Surrogate-model predictions

compound	theory	remark	work of separation W$_{sep}$ [J/m^2]
MgTa$_2$O$_6$ (100) on top of AgInO$_2$ (01$\bar{1}$2)	estimated r2SCAN+rVV10	-	0.76
P6/mmm NbB2(10-11) on P63mc ZnO(10-10)	estimated r2SCAN+rVV10	this method failed a lab check: work of separation	1.53